Estimates, from a fitted model

For each compound: ML-estimated Young's modulus [gigapascals]; ML-estimated modulus of compression [gigapascals]; ML-estimated shear modulus μ [GPa]
Ti0.84Al0.16P: 204 134 82
Na0.92Li0.08: 5.3 7.2 2.34
Ca2FeAsO6: 190 157 74
DyPtIr5: 294 255 112
Hf0.63Nb0.37C: 485 263 203
Mg3PN3 (P63/m): 169 116 68
MnCu2Si: 128 125 48.0
CrP0.7275N0.2425: 278 162 119